Rough figures, taken from calculations and perturbed at random

## diamond-cubic germanium (Fd3̄m, no. 227), silicon–vacancy defect pair (Si_Ge–V_Ge)
approximate HSE06 results
binding energy (positive if they attract) (Si_Ge(0) + v_Ge(0) → Si_Ge–v_Ge(0)): -0.16 eV

## monoclinic zirconia (P2₁/c, no. 14), aluminum–yttrium defect pair (Al_Zr–Y_Zr)
approximate HSE06 results
remark: the host may rearrange around Al_Zr–Y_Zr(0); the host may rearrange around Al_Zr(+1)
binding energy (positive if they attract) (Al_Zr(+1) + Y_Zr(-1) → Al_Zr–Y_Zr(0)): 1.54 eV

## silicon-I, platinum–carbon defect pair (Pt_Si–Cᵢ)
approximate HSE06 results
remark: Pt_Si–C_i can rearrange into a lower defect
binding energy (positive if they attract) (Pt_Si(+1) + C_i(0) → Pt_Si–C_i(+1)): 1.49 eV

## monoclinic hafnium oxide (P2₁/c, no. 14), silicon–copper defect pair (Si_Hf–Cuᵢ)
approximate HSE06 results
binding energy (positive if they attract) (Fermi level at mid-gap): 0.79 eV